Surrogate-model predictions

Pbcn V2C(110) on P4/mmm PdHg(111) by estimated r2SCAN+rVV10 -> work of interfacial separation 3.92 J m-2
P63/m Nb3Se4(11-20) on Cmcm TlI(001) by estimated r2SCAN+rVV10 (remark: this method failed a lab check: work of separation) -> work of interfacial separation 0.53 J m-2
UO₃(110) with a LaCuOSe(102) overlayer by estimated r2SCAN+rVV10 -> work of interfacial separation 0.92 J m-2
P63/mmc Re(0001) on P63/mmc Co(10-10) by estimated r2SCAN+rVV10 -> work of interfacial separation 4.72 J m-2
R-3m RbLaO2(10-14) on P21/m HfSe3(001) by estimated r2SCAN+rVV10 -> work of interfacial separation 0.51 J m-2
P-4m2 AlInP2(100) [zincblende (110)] on I4/mcm BaTe2(112) by estimated r2SCAN+rVV10 -> work of interfacial separation 0.74 J m-2
Pm-3m Pd3Sn(111) on Fm-3m Rh(111) by estimated r2SCAN+rVV10 -> work of interfacial separation 3.63 J m-2
Fe(110) with a TaIr₃(110) overlayer by estimated r2SCAN+rVV10 -> work of interfacial separation 5.03 J m-2
Cmcm ZrGe2(010) on I-43d Y2C3(100) by estimated r2SCAN+rVV10 -> work of interfacial separation 2.42 J m-2
Nb(110) with a RuB₂(110) overlayer by estimated r2SCAN+rVV10 -> work of interfacial separation 4.99 J m-2
NiAl(110) on top of InTaO₄(1̄11) (wolframite structure) by estimated r2SCAN+rVV10 (remark: this method failed a lab check: a work of adhesion's change between two substrates) -> work of separation (WoS) 1.28 J m-2
Ir₂Si(001) with a Ti₂AlC(0001) overlayer by estimated r2SCAN+rVV10 -> work of interfacial separation 5.37 J m-2